Machine-learning estimates, not calculations

We ran estimated r2SCAN+rVV10 on Im-3m Fe(110) on I4/m Hf5Te4(110) and found that its W$_{sep}$ is 2.18 J/m2.

When Fd-3m C(100) on I41/a CaZnF4(001) is calculated with estimated r2SCAN+rVV10, the W$_{sep}$ is 0.4 J/m2.

When Pb(100) with a WP$_2$(010) overlayer is calculated with estimated r2SCAN+rVV10, the W$_{sep}$ is 0.96 J/m2.

When cubic GeTe(110) with a LaInO$_3$(100) overlayer is calculated with estimated r2SCAN+rVV10, the W$_{sep}$ is 1.05 J/m2.

We ran estimated r2SCAN+rVV10 on SrF$_2$(111) with a TbHg(100) overlayer (remark: this method failed a lab check: work of separation) and found that its W$_{sep}$ is 0.67 J/m2.

When Pm-3m RuAl(100) on R-3m B6As(10-11) is calculated with estimated r2SCAN+rVV10 (remark: this method failed a lab check: work of separation), the W$_{sep}$ is 4.25 J/m2.

When ZrS$_3$(001) with a KF(100) overlayer is calculated with estimated r2SCAN+rVV10, the W$_{sep}$ is 0.22 J/m2.

We ran estimated r2SCAN+rVV10 on WC(10$\bar{1}$0) with a ScPt$_3$(100) overlayer and found that its W$_{sep}$ is 5 J/m2.